Estimated by a model fitted to DFT

{"compound": "hexagonal Ta4AlC3(0001) on top of rhombohedral MgPdF6(01-12)", "method": "surrogate r2SCAN+rVV10", "remark": "this method failed a lab check: work of separation", "separation work [J/m2]": 5.03}
{"compound": "Ir(001)/wolframite-structured MgWO4(−111) stack", "method": "surrogate r2SCAN+rVV10", "remark": "this method failed a lab check: a work of adhesion's change between two substrates", "ideal work of separation (W_sep) [J/m2]": 1.28}
{"compound": "orthorhombic PtSi(100) on top of pyrite-type PdAs2(100)", "method": "surrogate r2SCAN+rVV10", "separation work [J/m2]": 2.15}
{"compound": "orthorhombic CoGe2(110) on top of orthorhombic BaCO3(001)", "method": "surrogate r2SCAN+rVV10", "remark": "this method failed a lab check: work of separation", "separation work [J/m2]": 0.91}
{"compound": "fluorite-type PtIn2(110) on top of cubic antiperovskite Ca3PN(110)", "method": "surrogate r2SCAN+rVV10", "remark": "this method failed a lab check: work of separation", "separation work [J/m2]": 1.54}
{"compound": "orthorhombic HfSi2(010) on top of orthorhombic antiperovskite Ba3GeO(010)", "method": "surrogate r2SCAN+rVV10", "remark": "this method failed a lab check: work of separation", "separation work [J/m2]": 1.19}
{"compound": "P6/mmm TaB2(10-11) on R-3m PdCoO2(01-12)", "method": "surrogate r2SCAN+rVV10", "separation work [J/m2]": 2.18}
{"compound": "P4/nmm PaAs2(001) on P-3m1 La2O3(0001)", "method": "surrogate r2SCAN+rVV10", "remark": "this method failed a lab check: work of separation", "separation work [J/m2]": 1.45}
{"compound": "monoclinic BiSe2(100) on top of tetragonal Ba2ZnN2(001)", "method": "surrogate r2SCAN+rVV10", "separation work [J/m2]": 1.06}
{"compound": "antifluorite Na2O(111) on top of cubic SrTe(100)", "method": "surrogate r2SCAN+rVV10", "separation work [J/m2]": 0.33}
{"compound": "cubic SiC2N4(100) on top of orthorhombic SrSi6N8(100)", "method": "surrogate r2SCAN+rVV10", "separation work [J/m2]": 1.75}
{"compound": "hexagonal ZrB2(10-11) on top of tetragonal BaSrTi2O6(100) [perovskite (110)]", "method": "surrogate r2SCAN+rVV10", "remark": "this method failed a lab check: work of separation", "separation work [J/m2]": 1.83}
{"compound": "bcc Nb(111) on top of cubic Si(110)", "method": "surrogate r2SCAN+rVV10", "remark": "this method failed a lab check: work of separation", "separation work [J/m2]": 4.35}
{"compound": "L21 Co2FeAl(110) on top of tetragonal SrTiN2(001)", "method": "surrogate r2SCAN+rVV10", "remark": "this method failed a lab check: work of separation", "separation work [J/m2]": 1.06}
{"compound": "Fd-3m ScNi2(110) on P2/c ZnWO4(010)", "method": "surrogate r2SCAN+rVV10", "remark": "this method failed a lab check: work of separation", "separation work [J/m2]": 2.08}
{"compound": "rhombohedral Y6WO12(10-11) on top of cubic Mg2Sn(111)", "method": "surrogate r2SCAN+rVV10", "separation work [J/m2]": 1.55}